Estimates from a network trained on simulations for possibly hypothetical materials (not simulated directly):

TiTa$_6$Ru$_2$ in C2/m by ML-DFT (r2SCAN) → v$_F$,rms 4.81 ×10⁵ m/s
LaInAlGe in Pmmm by ML-DFT (r2SCAN) → v$_F$,rms 8.8 ×10⁵ m/s
Li$_4$Cd$_5$Ag$_4$O$_{11}$ in I4/mcm by ML-DFT (r2SCAN) → v$_F$,rms 2.93 ×10⁵ m/s
Rb$_8$Mn$_8$Ga$_{21}$Au$_3$ in Pm$\bar{3}$m by ML-DFT (r2SCAN) → v$_F$,rms 2.88 ×10⁵ m/s
La2Ni5Mg5 in Pmmm by ML-DFT (r2SCAN) → v$_F$,rms 4.13 ×10⁵ m/s
Zr8In2Cu2Si3Ir in Cmmm by ML-DFT (r2SCAN) → v$_F$,rms 2.29 ×10⁵ m/s
Sc3CSe2 in C2/m by ML-DFT (r2SCAN) → v$_F$,rms 4.38 ×10⁵ m/s
YRuPt$_2$Si$_2$ in P$\bar{3}$m1 by ML-DFT (r2SCAN) → v$_F$,rms 6.63 ×10⁵ m/s